Machine-learning estimates, not calculations

| crystal | symmetry | system | functional | binding energy of the complex formed via B_Hf(0) + O_i(+1) → B_Hf–O_i(+1) [eV] |
|---|---|---|---|---|
| polar orthorhombic HfO2 | Pca21 | substitutional B on the Hf site paired with an extra O atom between lattice sites at nearest-neighbour distance | ML-HSE06 | 2 |